Surrogate-model predictions

P63/mmc Nb4AlC3(0001) on Fddd TiSi2(010) | ML-r²SCAN+rVV10 | work of separation 3.98 J/m²
Fmmm Cs2P3(001) on P-3m1 TiS2(0001) | ML-r²SCAN+rVV10 | work of separation 0.4 J/m²
Bi2OS2(001) with a ScRh3(110) overlayer | ML-r²SCAN+rVV10 (remark: this method failed a lab check: work of separation) | work of separation 1.99 J/m²
P63/mmc La(0001) on F-43m ZnS(110) | ML-r²SCAN+rVV10 (remark: this method failed a lab check: work of separation) | work of separation 1.7 J/m²
Pnma PdGe(101) on P-3m1 Ti2O(01-11) | ML-r²SCAN+rVV10 | work of separation 2.84 J/m²